# Learned estimates of DFT results for known or invented materials (not simulated directly)

ML-r²SCAN predicts that W at infinite dilution in Zn (P4_132) has an enthalpy of dissolution of the solute from its elemental form of 2.1 eV. ML-r²SCAN gives Fe at infinite dilution in Lu (P6_3/mmc) an enthalpy of dissolution of the solute from its elemental form of 1.1 eV.